Estimated by a model fitted to DFT

We ran ML-predicted r2SCAN+rVV10 on a film of Pt(100) (Fm-3m) on LaPt2(111) (Fd-3m) and found that its interfacial work of separation is 4.43 J m-2. We ran ML-predicted r2SCAN+rVV10 on a film of FeCo(110) (Pm-3m) on CdS(110) (F-43m) (remark: this method failed a lab check: work of separation) and found that its interfacial work of separation is 1.89 J m-2. When a film of MoP(0001) (P-6m2) on CuInSe2(101) (I-42d) is calculated with ML-predicted r2SCAN+rVV10 (remark: this method failed a lab check: work of separation), the interfacial work of separation is 3.2 J m-2. We ran ML-predicted r2SCAN+rVV10 on a film of NaBr(100) (Fm-3m) on CdTe(100) (F-43m) and found that its interfacial work of separation is 0.22 J m-2.